Within ML-r²SCAN+rVV10 with HSE06 band edges, Ag(001) in contact with X1 oxyorthosilicate-type La2SiO5(−101) is found to have an electron barrier of 2.81 eV.
Rb5S3 (space group C2/m) was studied in ML-DFT (PBEsol), where its bulk modulus equals 16.6 GPa.
Within ML-hybrid DFT (HSE06), CaIn2S4 (space group I-42d) is found to have an estimated band gap of 2.98 eV.
Within ML-r²SCAN+rVV10, Sr3Te2S (space group P-3m1) is found to have a bulk modulus of 41.0 GPa.
Within ML-r²SCAN with HSE06 band edges, Sn on In's site in FeInGaO4 (space group R3m) (remark: further charges may be stable) is found to have a transition level above valence band (+1/0) of 1.57 eV.
Within ML-RPBE, the (131) surface of LaNiSc2 (space group Cmcm) is found to have an adsorption energy of S by RPBE of -3.50 eV.
Iron incorporated on the lithium sublattice in beta-LiAsSe2 was studied in ML-r²SCAN with HSE06 band edges (remark: further charges may be stable), where its transition level above valence band (+1/0) equals 1.16 eV.
Within ML-DFT (r2SCAN), Zr4InSn (space group P4/mcc) is found to have a bulk modulus of 105 GPa.
amorphous Mo55B27P18 oxide was studied in ML-DFT (r2SCAN) (remark: a learned potential made the glass), where its static dielectric constant equals 8.7.
Within ML-DFT (r2SCAN), HfMnCu6 (space group Fm-3m) is found to have an estimated band gap of 0.00 eV.
Pm-3m YbPd(110) on Fd-3m Si(111) was studied in ML-r²SCAN+rVV10 with HSE06 band edges (remark: this method failed a lab check), where its electron barrier equals 0.53 eV.
Sc4Hf3Se12 (space group C2/m) was studied in ML-r²SCAN+D4, where its shear modulus equals 23.5 GPa.
ScCu6Si2 (space group P4/mmm) was studied in ML-DFT (r2SCAN), where its bulk modulus equals 140 GPa.
Within ML-r²SCAN+rVV10, amorphous Sb oxynitride with 39% N (remark: a learned potential made the glass) is found to have a formation energy of -0.96 eV/atom.
Within ML-DFT (r2SCAN), a neutral vacancy on the oxygen sublattice in Mn(OH)Cl (space group I-4) (O-rich limit) is found to have a defect formation energy of 3.91 eV.
Within ML-DFT (r2SCAN), RbRhF6 (space group R-3) (remark: without LO-TO splitting) is found to have a top optical phonon of 646 cm-1.